Approximate values from a learned model for known or invented materials.

## CuGaS2 (I-42d)
ML-r²SCAN results
average linear thermal expansivity at T = 300 K: 9 10⁻⁶/K

## SrMg3In (Fm-3m)
ML-r²SCAN results
enthalpy of formation: -0.2 eV per atom

## junction between β-AlxIn1−xGaO3 (x = 0.5) and β-Al1.25In0.5Ga0.25O3, strained to β-Al1.25In0.5Ga0.25O3 (001)
an ML model of a dielectric-dependent hybrid with spin–orbit coupling results
remark: this method failed a lab check
conduction band offset of β-Al1.25In0.5Ga0.25O3 with respect to β-Al0.5In0.5GaO3: 0.5 eV

## junction between InxGa1−xAs (x = 0.4375) and GaAs1−xSbx (x = 0.375), strained to In0.25Ga0.75As (001)
ML-HSE06 with spin–orbit coupling results
remark: this method failed a lab check
conduction band offset of GaAs0.625Sb0.375 with respect to In0.4375Ga0.5625As: 0.4 eV

## HfN/AlAs(001) Schottky junction
ML-r²SCAN with HSE06 band edges results
remark: this method failed a lab check
electron Schottky barrier: 1.0 eV

## Ag8Li8Pb7GeF48 (P312)
ML-PBE0 results
estimated band gap: 2.8 eV

## Fr2AgAsS4 (P-1), (11-2) surface, from the bulk band edges
ML-r²SCAN+rVV10 results
IP: 4.8 eV

## Sr8O7(O2) (Pmma)
ML-r²SCAN results
remark: without LO-TO splitting
maximum zone-center phonon frequency (no LO-TO splitting): 565 cm^-1

## Ca2MnN3 (P-1)
ML-r²SCAN+rVV10, averaged at 300 K results
mean hole effective mass mh*: 2.6 mₑ

## Ge9In7Ga2 (P6/mmm)
ML-r²SCAN results
ρ(300 K): 48 micro-ohm cm

## amorphous Ti64Hf36 oxide
ML-r²SCAN with HSE06's shift results
remark: a learned potential made the glass; this method failed a lab check
estimated optical band gap (Tauc): 4.1 eV

## TiSb2/Si(110) Schottky junction, with interfacial H
ML-r²SCAN results
γ_int: 0.9 J/m²

## a-Y–Nb–O (33.1 at.% Y, 4.9 at.% Nb and 62 at.% O)
ML-r²SCAN+rVV10 results
remark: a learned potential made the glass
formation energy per atom (E_form): -3.7 eV per atom

## KCu2NbSe4 (Ama2), point defect Fe_Nb
ML-HSE06 results
remark: further charges may be stable
trap level Et − Ev (0/1-): 0.6 eV

## amorphous Sb51Sr49 oxide
ML-r²SCAN results
remark: a learned potential made the glass
formation energy per atom (ΔEf): -2.4 eV per atom

## R-3m NaHoS2(10-14) on P63mc MgTe(10-10)
ML-r²SCAN+rVV10 with HSE06 band edges results
remark: 4f levels left out
valence band offset of NaHoS2 with respect to MgTe: -0.9 eV

## amorphous Sn82Zr18 oxide
ML-r²SCAN+rVV10 results
remark: a learned potential made the glass
modulus of elasticity in tension: 130 GPa

## a-Al–Sc–O–N (34.5 at.% Al, 10.3 at.% Sc, 31.5 at.% O and 23.8 at.% N)
ML-r²SCAN+rVV10 results
remark: a learned potential made the glass
formation energy per atom (E_form): -2.5 eV per atom

## Mg5TiPd6 (Amm2)
ML-r²SCAN results
enthalpy of formation: -0.6 eV per atom

## BeMo(PO4)2 (P21/m)
ML-HSE06 results
estimated band gap: 1.9 eV

## FeAl3Si2(100)/SrSnO3(101), lattice match 2
ML-r²SCAN+rVV10 results
remark: this method failed a lab check
ideal work of separation (W_sep): 2.9 J/m²

## SrIrGa3 (Cmcm)
ML-r²SCAN results
bulk modulus K: 85 GPa

## RbScCr2O8 (C2/m), (131) surface, from the bulk band edges
ML-r²SCAN+U results
IP: 8.0 eV

## MnCoZn4(100) (C2/m)
ML-RPBE results
adsorption energy of OH calculated with the RPBE functional: -0.2 eV